# Properties predicted by machine learning for possibly hypothetical materials

We ran ML-r2SCAN on Sr2Mg11Ni14Ag4Mo (P4/mmm) and found that its cohesive energy with SOC is 3.3 eV atom⁻¹. We ran ML-r2SCAN+U shifted to the HSE06 gap on RbNa3Ti4B8O24 (P-1) and found that its real part of the complex refractive index at 589 nm is 1.8. We ran ML-r2SCAN on Nb2PtAs (Amm2) and found that its N(EF) with SOC is 0.49 per eV per atom. When a (001)-oriented Mg7(AsO4)6 surface (P-1) (from the bulk band edges) is calculated with ML-r2SCAN+U, the EA is 4.7 eV. We ran ML-r2SCAN on Sc10In5Co6Ni4 (P4/mbm) and found that its interband imaginary permittivity ε″ at 1.25 eV is 29. We ran ML-r2SCAN on SrCa2B18 (P4/mmm) and found that its DOS at the Fermi level is 0.011 per eV per atom. When GaNi9H3Pt6 (C2/m) is calculated with ML-r2SCAN, the formation energy per atom including spin-orbit coupling is -0.1 eV atom⁻¹. We ran ML-DD-RSH-CAM on antisite Nb on the B sublattice (Nb_B) in BNbO4 (C2/m) (remark: further charges may be stable) and found that its (0/−1) acceptor level below the conduction band is 0.8 eV. When ZnInAlO4 (Cmcm) is calculated with ML-r2SCAN and HSE06, the highest longitudinal-optic (LO) polar mode frequency is 866 cm^-1. When Fr4KLiGa2F12 (R-3m) is calculated with ML-r2SCAN, the conduction-band Fröhlich electron–phonon coupling constant is 4. When La2Cl3AgAs4 (P-4m2) is calculated with ML-r2SCAN, the ⟨ε2^inter⟩ (800–2500 nm) is 11. We ran ML-r2SCAN on Zr5Al9Zn3FeCo3 (Pnma) and found that its solar absorptance of an opaque sample is 44 %. When CoZr2TaO8 (C2/m) is calculated with ML-r2SCAN+U, the VB1–VB2 splitting in the spin channel of the VBM is 0.18 eV. We ran ML-r2SCAN+rVV10 on Y6SbTe3S2 (C2/m) and found that its interband imaginary permittivity ε″ at 3 eV is 5.2. We ran ML-r2SCAN+rVV10 on P63/mmc Zr(10-10) on Ia-3 Y2O3(110) and found that its interfacial dipole energy is 2.5 eV. When YScAl2Zn6O12 (Iba2) is calculated with ML-r2SCAN, the maximum d33 over all directions is 4 pC/N. When RaNi2F6 (P-31m) (calculated at 300 K) is calculated with ML-r2SCAN+U, the κL,c is 2.7 W m-1 K-1. When Y2ScGa2BSb2O14 (Imma) is calculated with ML-r2SCAN, the intensity of the strongest IR band is 2252 km/mol. When interstitial N (N_i) in Pa7Zn3InO22 (P-6c2) is calculated with ML-r2SCAN, against HSE06's band edges, the distance of the deepest charge transition level from the closer band edge is 2.0 eV. When BaOs2Si2 (I4/mmm) is calculated with ML-r2SCAN, the cohesive energy per atom is 6.0 eV atom⁻¹. We ran ML-r2SCAN+rVV10 on cubic SrF2(111) covered by rhombohedral CrCl3(0001) and found that its shortest interatomic distance across the interface is 3.2 angstrom. We ran ML-r2SCAN+rVV10 on AuVS4 (P-6m2) (calculated at 300 K) and found that its phonon frequency below which 90% of the heat is carried is 166 cm^-1. When amorphous In56W29B15 oxide is calculated with ML-r2SCAN+rVV10 (remark: a learned potential made the glass), the average cation coordination number is 5.2. When a vacant O site (Va_O) in Ag2Hf4O9 (C2/m) is calculated with ML-HSE06 (remark: further charges may be stable), the (0/−1) acceptor level below the conduction band is 0.6 eV.